A fitted model's guesses for known or invented materials:

SrAl3 in C2/m by ML-HSE → estimated energy gap 0.0 eV
MgP2 in P43212, Ge substitutional on P, defect formation energy minimized over growth conditions by ML-r2SCAN with HSE06 band edges (remark: further charges may be stable) → formation energy with the Fermi level at midgap 1.3 eV
Nb2Pd3Se8 in Pbam, Ce on Pd's site by ML-DD-RSH-CAM (remark: further charges may be stable) → (+/0) level relative to the valence band maximum 0.8 eV
LaC2O4·2H2O in P21/c by ML-r2SCAN+rVV10 (remark: without LO-TO splitting) → highest-frequency Γ mode without LO–TO splitting 3646 cm⁻¹
a-Ge0.14Sb0.35P0.1Se0.41 by ML-r2SCAN+rVV10 (remark: a learned potential made the glass) → density ρ 5.1 g/cm3
LaRu2(110) [Fd-3m] grown on Li2ZrF6(10-10) [P-31m] by ML-r2SCAN+rVV10 (remark: this method failed a lab check) → interfacial work of separation 0.7 J/m2
Mg5InSn4 in P4/mmm by ML-r²SCAN → estimated energy gap 0.0 eV
La2NaScSe5 in Cmc21 by ML-r²SCAN → mh* 0.8 m_e
NiRh3 in Pm-3m, Rh vacancy migration, path: the easiest by ML-r2SCAN on a learned potential's paths → migration barrier Em 1.4 eV
Cs3AsSe3 in C2/c, (110) surface by ML-r2SCAN+rVV10 → ionisation energy 3.9 eV
Pu4V15Si18 in P-421m, (001) surface by an ML model of the study of adsorption in HSE06+D4 (starting from r2SCAN's structures) → H* adsorption energy ΔE_ads (hybrid DFT, HSE06+D4) -0.7 eV
La2Cu3Ag in Fmmm by ML-r²SCAN → estimated energy gap 0.0 eV
amorphous Si1O0.44N1.04 on Si3Ge by ML-r2SCAN with hybrid band edges (remark: a learned potential made the glass; this method failed a lab check) → conduction band offset (barrier for electrons) 2.3 eV
AlAs0.875Sb0.125/GaAs0.8125P0.1875 on GaAs(001) by ML-HSE06+SOC (remark: this method failed a lab check) → ΔEc (GaAs0.8125P0.1875 relative to AlAs0.875Sb0.125) 0.1 eV
C10H8N4O2 in P21/c, C and H on each other's sites, charge: 0 by ML-r²SCAN → defect formation energy E_form of a closely spaced antisite pair 1.1 eV
Y3In3Al2 in Cmcm, (010) surface by ML-r²SCAN → work function φ 3.4 eV
fcc Ga, dilute Sn impurity by ML-r²SCAN → solution energy relative to the elemental solute 0.8 eV
Ba2B2O5 in P-1 by ML-r²SCAN → electronic dielectric constant 2.8
NbAl5 in P6322 by ML-r²SCAN → room-temperature resistivity 14 uOhm cm
MgPbF6 in Fm-3m by ML-r²SCAN → electron effective mass 0.7 m_e
LiZr3C2O2 in Pmc21, (010) surface by ML-r²SCAN → work function φ 2.3 eV
Pd impurity in Rh at T = 650 K by ML-r²SCAN → grain boundary segregation free energy -0.2 eV
ZrS3(001) [P21/m] covered by ScPd3(110) [Pm-3m] by ML-r2SCAN+rVV10 with HSE06 band edges (remark: this method failed a lab check) → n-SBH 0.2 eV
CsICl2(01-12) [R-3m] covered by Au(111) [Fm-3m] by ML-r2SCAN+rVV10 with HSE06 band edges (remark: this method failed a lab check) → n-SBH 1.4 eV